Estimated by a model fitted to DFT

ML-predicted r2SCAN+rVV10 run on tetragonal Hf5Te4(110)/cubic MnS(100) (remark: this method failed a lab check: work of separation) finished: ideal work of separation = 0.98 J/m2